# Neural-network predictions for real and hypothetical materials (not first-principles results)

Calculations on SrAs2O4(110) (C2, monoclinic) (from the bulk band edges) with ML-r²SCAN yield an ionization energy of 6.05 eV. With ML-r²SCAN+rVV10 with HSE06 band edges, we obtain for a film of Ag2F (10-10) (P-3m1) on Ba2OTe (001) (P4/nmm) (remark: this method failed a lab check) an electron barrier of 1.62 eV. Calculations on BaPdCuSn2 (I-4m2) with ML-r²SCAN yield an energy of formation of -0.54 eV/atom. With ML-r²SCAN, we obtain for NbCu2Au15Ga2(32-1) (C2/m, monoclinic) an adsorption energy of COOH by r2SCAN of -1.24 eV. With ML-r²SCAN+rVV10 with HSE06 band edges, we obtain for Pnma Ni2Si(101) on Pa-3 RuS2(100) (remark: this method failed a lab check) an electron barrier of 0.21 eV. Calculations on Ni (001) on top of zinc blende-type BN (110) with ML-r²SCAN+rVV10 with HSE06 band edges yield an electron barrier of 3.15 eV. With ML-r²SCAN, we obtain for Ca2ZrIn3Ag4S10 (Amm2) a plasma frequency of 1.71 eV. Calculations on a film of largely disordered Zr3Ni on amorphous Al2O3 with ML-r²SCAN (remark: a learned potential made the glass; this method failed a lab check) yield an effective work function of 3.60 eV. With ML-r²SCAN with HSE06 band edges, we obtain for PtBi2 deposited on GaSb (001) (remark: this method failed a lab check) an electron barrier of 0.48 eV. With ML-r²SCAN with HSE06's shift, we obtain for amorphous 64HfO2-26ZrO2-10SiO2 (mol%) (remark: a learned potential made the glass; this method failed a lab check) an estimated Tauc gap of 5.36 eV. With ML-HSE, we obtain for interstitial H (H_{i}) in MgSe (P63mc, hexagonal) (remark: further charges may be stable) a transition level above valence band (+1/0) of 2.07 eV. With ML-HSE, we obtain for a Sc-on-Mg substitution (Sc_{Mg}) in CdMgSe2 (R3m, rhombohedral) (remark: further charges may be stable) a transition level above valence band (0/-1) of 2.60 eV.